Estimated by a model fitted to DFT

{"formula": "F-43m NbRuSb(100) on F-43m ScPtSb(100)", "xc": "surrogate r2SCAN+rVV10", "interfacial work of separation [J/m²]": 3.67}
{"formula": "TaN(10-10) [P-6m2]/MgGeP2(101) [I-42d] interface", "xc": "surrogate r2SCAN+rVV10", "remark": "this method failed a lab check: work of separation", "interfacial work of separation [J/m²]": 1.05}
{"formula": "Mg(0001)/Si2N2O(110) stack", "xc": "surrogate r2SCAN+rVV10", "remark": "this method failed its lab check", "interfacial work of separation [J/m²]": 1.61}
{"formula": "Pt(111)/B-terminated MoB2(0001) stack", "xc": "surrogate r2SCAN+rVV10", "remark": "this method has passed no lab check, and failed one on pairs that react", "interfacial work of separation [J/m²]": 3.52}
{"formula": "Mo5Ge3(110) [I4/mcm]/GaSb(110) [F-43m] interface", "xc": "surrogate r2SCAN+rVV10", "remark": "this method failed a lab check: work of separation", "interfacial work of separation [J/m²]": 2.15}
{"formula": "Ti3Se4(10-10) [P6_3/m]/HfO2(110) [Fm-3m] interface", "xc": "surrogate r2SCAN+rVV10", "remark": "this method failed a lab check: work of separation", "interfacial work of separation [J/m²]": 1.81}
{"formula": "Mg2Sn(110) [Fm-3m]/KI(110) [Fm-3m] interface", "xc": "surrogate r2SCAN+rVV10", "interfacial work of separation [J/m²]": 0.47}
{"formula": "ScAl3(111) [Pm-3m]/Ag3Sn(100) [Pmmn] interface", "xc": "surrogate r2SCAN+rVV10", "interfacial work of separation [J/m²]": 2.18}
{"formula": "NiTiO3(10-11) [R-3]/BeF2(10-10) [P3_121] interface", "xc": "surrogate r2SCAN+rVV10", "interfacial work of separation [J/m²]": 1.78}
{"formula": "La(111) on InTaO4(−111) (wolframite structure)", "xc": "surrogate r2SCAN+rVV10", "remark": "this method failed a lab check: a work of adhesion's change between two substrates", "interfacial work of separation [J/m²]": 2.91}
{"formula": "Si(111) [Fd-3m]/Sr4P2O(110) [I4/mmm] interface", "xc": "surrogate r2SCAN+rVV10", "interfacial work of separation [J/m²]": 1.27}
{"formula": "PrMg(100) [Pm-3m]/V6Si5(010) [Ibam] interface", "xc": "surrogate r2SCAN+rVV10", "interfacial work of separation [J/m²]": 2.96}
{"formula": "Ti2AlC(0001) [P6_3/mmc]/YRh2(110) [Fd-3m] interface", "xc": "surrogate r2SCAN+rVV10", "interfacial work of separation [J/m²]": 4.44}
{"formula": "Si2N2O(100) [Cmc2_1]/K2Se(111) [Fm-3m] interface", "xc": "surrogate r2SCAN+rVV10", "interfacial work of separation [J/m²]": 0.88}
{"formula": "ZrB2(10-11) [P6/mmm]/BaAu2P4(001) [Fddd] interface", "xc": "surrogate r2SCAN+rVV10", "remark": "this method failed a lab check: work of separation", "interfacial work of separation [J/m²]": 2.26}
{"formula": "Li(110) on HfGeO4(112) (scheelite structure)", "xc": "surrogate r2SCAN+rVV10", "remark": "this method failed a lab check: a work of adhesion's change between two substrates", "interfacial work of separation [J/m²]": 2.69}
{"formula": "NbSe2(0001) [P6_3/mmc]/LuIr2(110) [Fd-3m] interface", "xc": "surrogate r2SCAN+rVV10", "interfacial work of separation [J/m²]": 2.09}
{"formula": "Os(0001) on Al2O3(11−20) (corundum structure)", "xc": "surrogate r2SCAN+rVV10", "remark": "this method failed a lab check: a work of adhesion's change between two substrates", "interfacial work of separation [J/m²]": 1.51}
{"formula": "Pm-3m LiTl(110) on P6222 NbGe2(10-10)", "xc": "surrogate r2SCAN+rVV10", "interfacial work of separation [J/m²]": 1.72}
{"formula": "Pt3Si(11-1) [C2/m]/PtSe2(0001) [P-3m1] interface", "xc": "surrogate r2SCAN+rVV10", "interfacial work of separation [J/m²]": 1.27}
{"formula": "Nb5Te4(100) [I4/m]/CoSi(110) [P2_13] interface", "xc": "surrogate r2SCAN+rVV10", "interfacial work of separation [J/m²]": 0.88}
{"formula": "VRh3(111) [Pm-3m]/Ti3AlC2(0001) [P6_3/mmc] interface", "xc": "surrogate r2SCAN+rVV10", "interfacial work of separation [J/m²]": 5.29}
{"formula": "Y2C(0001) [R-3m]/YRh2(100) [Fd-3m] interface", "xc": "surrogate r2SCAN+rVV10", "interfacial work of separation [J/m²]": 2.84}
{"formula": "Sr(001)/Si-terminated Mo3Si(110) stack", "xc": "surrogate r2SCAN+rVV10", "remark": "this method has passed no lab check, and failed one on pairs that react", "interfacial work of separation [J/m²]": 2.06}
{"formula": "Fm-3m LaMg3(100) on Pm-3m CoGa(110)", "xc": "surrogate r2SCAN+rVV10", "interfacial work of separation [J/m²]": 2.37}
{"formula": "YGa2(10-11) [P6/mmm]/Gd2BiO2(101) [I4/mmm] interface", "xc": "surrogate r2SCAN+rVV10", "interfacial work of separation [J/m²]": 1.35}
{"formula": "CdS(100) [F-43m]/FeAs2(101) [Pnnm] interface", "xc": "surrogate r2SCAN+rVV10", "interfacial work of separation [J/m²]": 1.24}
{"formula": "TiAlN2(110) [P4/mmm] [rock salt (100)]/Pt(111) [Fm-3m] interface", "xc": "surrogate r2SCAN+rVV10", "interfacial work of separation [J/m²]": 3.33}
{"formula": "TiB(101) [Pnma]/Ti3AlC(100) [Pm-3m] interface", "xc": "surrogate r2SCAN+rVV10", "interfacial work of separation [J/m²]": 4.39}
{"formula": "ThTe(110) [Pm-3m]/RuO2(100) [P4_2/mnm] interface", "xc": "surrogate r2SCAN+rVV10", "interfacial work of separation [J/m²]": 4.84}
{"formula": "P4/mbm V3B2(110) on I4/mmm WSi2(110)", "xc": "surrogate r2SCAN+rVV10", "interfacial work of separation [J/m²]": 4.92}
{"formula": "C2/c Cu6Sn5(001) on Fd-3m Si(100)", "xc": "surrogate r2SCAN+rVV10", "remark": "this method failed a lab check: work of separation", "interfacial work of separation [J/m²]": 2.04}